compound & space group & functional & estimated band gap [eV] \\
\hline
RbCdRuCl$_{6}$ & C2, no. 5 & ML-HSE06 & 2.06 \\
Ra$_{3}$Tl$_{2}$(PO$_{4}$)$_{4}$ & P2$_{1}$/c, no. 14 & ML-HSE06 & 3.64 \\